Surrogate-model predictions

{"compound": "film of cubic Pd₃Sn(111) on orthorhombic silver sulfate (001)", "method": "ML-predicted r2SCAN+rVV10", "remark": "this method failed a lab check: work of separation", "W_sep [J/m2]": 1.2}
{"compound": "film of hexagonal tungsten mononitride (101̄0) on L21 Co₂FeAl(110)", "method": "ML-predicted r2SCAN+rVV10", "W_sep [J/m2]": 2.8}